Estimates, from a fitted model

# ML-estimated formation enthalpy [eV per atom]; ML-estimated highest zone-center phonon frequency [wavenumbers]; ML-estimated Debye θ [kelvin]; ML-estimated thermal conductivity [W/(m K)]; ML-estimated volume per atom [Å^3]
K2Mo3Pb3Br2O15: -1.70 920 213 1.00 17.6
SnPd5: -0.36 210 265 37.5 15.4
Ge2Ni3: -0.32 310 384 14.3 12.6
Sm2Bi2Cl2O5: -2.49 570 272 1.29 17.2
Sm3Na3Si5O16: -3.27 1000 486 2.05 12.9
KAgTe: -0.70 140 172 1.03 30
Si4PbO9: -2.82 1200 450 2.27 12.9
NiIr5: 0.01 210 378 75 13.7
YbGaO3: -3.05 700 481 6.0 11.2
CeSiSe4: -1.29 440 213 1.26 27
Zn6Cl5: -0.99 290 209 1.21 23
Mn2ZnS5: -0.77 420 320 2.27 19.0
EuNbS4: -1.46 420 253 1.83 22
Ho2Al4O9: -3.65 890 654 9.3 10.6
Ba4Mg3: -0.08 170 154 9.5 44
Ba0.95Sr0.05FeO2.5: -2.40 710 366 3.27 15.1
MgBr (I41/amd): -1.38 240 235 10.9 24
K2PtI4: -1.06 190 114 0.72 42
Rb3Mg2I7: -1.53 240 126 0.53 40
BaCr2Te2Se2O15: -1.60 920 328 1.97 14.2
CsAuI4 (C2/c): -0.66 190 93.3 0.419 43
FeDyS3 (Pnma): -1.45 360 309 1.66 19.1
C6Cl3O2: -0.19 2000 206 2.97 16.1
Ba3Nb2GeO10: -3.02 870 390 1.33 14.3